Estimates, from a fitted model

For each compound: ML-estimated linear thermal expansion coefficient [ppm/°C]; ML-estimated Debye temperature [kelvin]; ML-estimated melting point [K]; ML-estimated incompressibility [GPa]
Yb0.3Co3.75Os0.25Sb12 = 10.4 290 1142 95
BeGeSb$_{2}$Se$_{6}$ = 13.0 180 865 27.0
V$_{4}$MnO$_{11}$ = 8.2 450 1210 81
Si$_{2}$H$_{2}$SO$_{5}$F$_{2}$ = 22.7 330 511 19.3
Al0.8In0.2P = 3.9 450 1943 83
lanthanum digermanide = 14.5 240 1536 71
TlHoB$_{14}$ = 5.5 720 2207 187
In2FeSi2Pt5 = 12.1 220 1326 187
Na0.98Fe0.64Co0.36O2 = 10.1 530 1467 140
W$_{4}$Ce$_{3}$O$_{15}$ = 9.0 340 1754 99
Gd$_{1.97}$Yb$_{0.03}$O$_{3}$ = 8.9 370 2544 133
Ru$_{0.92}$Fe$_{0.08}$ = 7.6 520 2274 305
OsCd$_{2}$S$_{4}$ = 9.2 220 1206 62
F$_{6}$GaLiSr = 16.9 370 1177 56
Ba$_{2}$NaRe$_{0.8}$Ru$_{0.2}$O$_{6}$ = 17.6 330 1709 88
CrSc$_{3}$N$_{4}$ = 8.8 780 2615 209
Rb4FeO3 = 23.7 200 1051 33.3
TiC$_{0.11}$N$_{0.89}$ = 9.1 880 3072 298
Sc4Si3 = 11.1 500 1913 97
KSbCuTe$_{3}$ = 23.6 150 753 24.4
YN$_{2}$ = 10.1 510 1886 160
HgTlSb = 23.1 100 472 28.7
Ca$_{2}$Mg$_{10}$Sb$_{8}$PB = 15.8 260 1214 44.0
TlBe$_{2}$Cl$_{7}$ = 26.7 160 478 11.8
PbBiO$_{5}$As = 13.8 250 1185 54
Ti3Si0.89Ge0.11C2 = 9.0 780 2498 183
CuK$_{2}$P$_{2}$ = 31.1 250 965 24.2
Ti$_{0.9}$Co$_{0.1}$Fe$_{2}$Al = 10.0 610 1719 185
Zr$_{3}$Ca$_{4}$Si$_{2}$C$_{3}$ = 9.6 430 1831 84
As$_{2}$PtO$_{7}$ (P2$_{1}$/c) = 8.7 370 1116 72
Ni$_{136}$Sr$_{24}$ = 13.2 370 1550 122
Co$_{5}$FeSr$_{3}$P$_{3}$O$_{5}$ = 12.3 360 1498 103